Properties predicted by machine learning for possibly hypothetical materials (not calculations)

CoPdNiGa (P4mm) was studied in ML-DFT-r2SCAN, where its elastic constant (C33) equals 217 GPa.